Estimates from a network trained on simulations for known or invented materials:

Sr2FeCu(PO4)2(OH)2 in P-1 was studied in ML-r²SCAN+U, where its mean electron mass equals 24.5 electron masses.
a Pt (111)/V-terminated aluminium diboride-type VB2 (0001) stack was studied in ML-r²SCAN+rVV10 (remark: this method failed a lab check), where its work of separation equals 5.94 J/m².
Within ML-r²SCAN+rVV10, an In (101) contact to ZrNCl monolayer is found to have a unrelaxed work of separation of 0.32 J/m².
Within ML-r²SCAN+rVV10, CePSe3 in C2/m (remark: without LO-TO splitting) is found to have a top optical phonon of 475 cm⁻¹.
RbLiSe in Pnma was studied in ML-DFT (r2SCAN) (remark: without LO-TO splitting), where its top optical phonon equals 388 cm⁻¹.
the AlGaAs (Al fraction 0.4375)/InAlAs (In fraction 0.1875) heterojunction, strained to Ge (001) was studied in ML-HSE06 + SOC (remark: this method failed a lab check), where its hole barrier from the first layer into the second equals 0.16 eV.
Within ML-DFT (r2SCAN), 66.7TiO2–33.3Nb2O5 glass (mol%) (remark: a learned potential made the glass) is found to have a static dielectric constant of 27.9.
A neutral Pt vacancy in SrPt3Ca2 in P6/mmm (Pt-rich) was studied in ML-DFT (r2SCAN), where its defect formation energy equals 2.10 eV.
Within ML-r²SCAN and r²SCAN+rVV10, ordered CsYCd0.75Hg0.25Se3 in Cmcm is found to have an electronic permittivity of 5.52.
a PtPb4 contact to CdSe (0001) was studied in ML-DFT (r2SCAN), where its interface energy equals 0.27 J/m².
NbVSe3 in R-3 was studied in ML-hybrid DFT (HSE06), where its predicted band gap equals 0.04 eV.
CrAsS4 in P-1 was studied in ML-r²SCAN+rVV10, where its hole mass equals 2.86 m_e.
The neutral oxygen vacancy in silver tantalate in C2/m (O-rich) was studied in ML-DFT (r2SCAN), where its defect formation energy equals 4.01 eV.
Within ML-DFT (r2SCAN), glassy Co81P14Zr5 (remark: a learned potential made the glass; the modulus is about 15% above a fully relaxed glass's) is found to have a Young's modulus of 157 GPa.
Within ML-DFT (r2SCAN), Sn3Pd6Ga5 in Immm is found to have a plasma frequency of 4.73 eV.
Within ML-HSE06 + SOC, GaAs/In0.125Ga0.875As0.75Sb0.25 on In0.425Ga0.575As(110) (remark: this method failed a lab check) is found to have an electron barrier from the first layer into the second of 0.13 eV.
A hydrogen interstitial in HgGa4Sb4Te in R3m was studied in an ML model of the study of a defect (r²SCAN, against HSE06's band edges) (remark: further charges may be stable), where its defect's formation energy in mid-gap, under the growth that favours it equals 1.64 eV.
Within ML-r²SCAN+rVV10, RaMg5Sb4 in P-3m1 is found to have a hole mass of 0.39 m_e.
Cmcm AgCuS(010) on P63/mmc K3P(10-10) was studied in ML-r²SCAN+rVV10 with HSE06 band edges, where its valence offset (film less substrate) equals -0.51 eV.
CsLiPaS3 in Cmcm was studied in ML-r²SCAN+rVV10, where its bulk modulus equals 33.7 GPa.
Ti6Mo2Al in P3m1 was studied in ML-DFT (r2SCAN), where its energy of formation equals -0.12 eV per atom.
a CaSe (100) (Fm-3m)/FeBO3 (10-14) (R-3c) stack was studied in ML-r²SCAN+rVV10 with HSE06 band edges, where its valence offset (film less substrate) equals 2.51 eV.
a Rb2PbCl6 (110) (Fm-3m)/AlP (100) (F-43m) stack was studied in ML-r²SCAN+rVV10 (remark: this method failed a lab check), where its work of separation equals 1.61 J/m².
Cs2Cu2Si8O19 in P21/m was studied in ML-DFT (r2SCAN) (remark: without LO-TO splitting), where its top optical phonon equals 1233 cm⁻¹.
Within ML-DFT (r2SCAN), InGe3N5 in Pc (at 300 K) is found to have an isotopically pure lattice thermal conductivity of 17.9 W/(m K).
Within ML-r²SCAN+rVV10 with HSE06 band edges, a Co2MnGe (100) (Fm-3m)/As2S3 (010) (P21/c) stack (remark: this method failed a lab check) is found to have an electron barrier of 1.59 eV.
Ti2RhIrSb2 in Pm was studied in ML-HSEsol, where its predicted band gap equals 1.47 eV.
the Pr2YAs3O9(11-20) surface in P63cm was studied in ML-r²SCAN+rVV10 (remark: 4f levels left out), where its ionization potential equals 5.70 eV.
Within ML-DFT (r2SCAN), HfLaIrGa in P-62m is found to have a plasma frequency of 3.35 eV.
Within ML-r²SCAN+rVV10 with HSE06 band edges, a NbSe2 (0001) (P63/mmc)/BaTe3 (100) (P-421m) stack (remark: this method failed a lab check) is found to have an electron barrier of 0.86 eV.
Within ML-BEEF-vdW, on RPBE's structures, the silicon(IV) sulfide(101) surface in I-42d is found to have an adsorption energy of OH by BEEF-vdW of 0.06 eV.
Within ML-r²SCAN+rVV10, an Ir (001)/litharge-type SnO (001) stack (remark: this method failed a lab check) is found to have a work of separation of 2.65 J/m².